Surrogate-model predictions

estimated HSE06 gives the Si_Ga-Co_i complex in wurtzite GaN (P63mc) (remark: shallow levels aren't counted) a (+3/+2) level measured from the valence band maximum of 0.78 eV. surrogate HSE06 predicts that one N atom in an interstitial position and one P atom in place of a host Si atom side by side in zinc-blende SiGe (an ordered alloy) (remark: shallow levels aren't counted) has a ε(+1/0) above the valence band maximum of 0.09 eV. estimated HSE06 gives a nearest-neighbor pair of an extra, interstitial F atom and Si at an O site in polar orthorhombic HfO2 (remark: shallow levels aren't counted) a transition level for -1/-3 relative to the VBM of 3.82 eV. estimated HSE06 predicts that a Si atom occupying an O site beside Be at a Ga site in β-Ga2O3 (remark: shallow levels aren't counted) has a transition level above valence band (+1/-1) of 3.18 eV. estimated HSE06 predicts that the N_O substitutional defect next to Na on the Zr sublattice in monoclinic ZrO2 (P21/c) (remark: shallow levels aren't counted) has a +2/+1 thermodynamic level (from VBM) of 1.49 eV. ML-estimated HSE06 gives the Fe-on-Al substitution as a nearest neighbour of one P atom in place of a host Al atom in wurtzite AlN (remark: shallow levels aren't counted) a +1/-1 charge-state transition energy above the VBM of 4.31 eV. estimated HSE06 predicts that a single O atom replacing Zn immediately neighbouring the S_O substitutional defect in wurtzite ZnO (remark: shallow levels aren't counted) has a thermodynamic charge transition level (+2/+1) from the valence band of 0.87 eV. estimated HSE06 predicts that substitutional Ga on the Ge sublattice paired with Mg substituting for Ge in germanium (remark: shallow levels aren't counted) has a 0/-1 charge-state transition energy above the VBM of 0.01 eV. ML-estimated HSE06 gives an aluminum atom occupying a strontium site next to phosphorus at an oxygen site in antiferrodistortive SrTiO3 (remark: shallow levels aren't counted) a +2/0 level relative to the VBM of 2.16 eV. ML-estimated HSE06 predicts that Sb on the Zr sublattice with a vacant Hf site as its nearest neighbour in HfZrO4 (Pc) (an ordered alloy) (remark: shallow levels aren't counted) has a E(0/-3) − E_VBM of 1.72 eV. ML-HSE06 predicts that the N_O substitutional defect next to the Re_Si substitutional defect in α-quartz SiO2 (P3221) (remark: shallow levels aren't counted) has a (-1/-2) level measured from the valence band maximum of 7.52 eV. ML-HSE06 gives a single In atom replacing Cd in the first coordination shell of F substituting for Te in zinc-blende CdTe (remark: shallow levels aren't counted) a transition level for +2/0 relative to the VBM of 1 eV.